ML-r2SCAN meta-GGA gives NiPd5Ru6 (Immm) an estimated bandgap energy of 0.00 eV. ML-r2SCAN meta-GGA predicts that Ti4WC5 (#166) has an estimated bandgap energy of 0.00 eV. ML-r2SCAN meta-GGA gives La3Ta2Zn3Cr4Ir6 (#123) an estimated bandgap energy of 0.00 eV. ML-r2SCAN meta-GGA predicts that Cu5In (#65) has an estimated bandgap energy of 0.00 eV. ML-r2SCAN meta-GGA predicts that Th2CuAl (#38) has an estimated bandgap energy of 0.00 eV. ML-r²SCAN+rVV10 predicts that Y4GeSbTe2 (P2/m) has an estimated bandgap energy of 0.00 eV. ML-r²SCAN+rVV10 predicts that LaNbC2 (#14) has an estimated bandgap energy of 0.00 eV. ML-TASK predicts that C6O3N6 (#14) has an estimated bandgap energy of 4.06 eV.